Rough figures, taken from calculations and perturbed at random

Lu on Hf's site next to Ti on Hf's site in monoclinic HfO2 (P21/c) was studied in approximate HSE06, where its association energy (positive means attraction) for Lu(Hf)^× + Ti(Hf)^× -> (Lu(Hf)-Ti(Hf))^× equals 0.12 eV.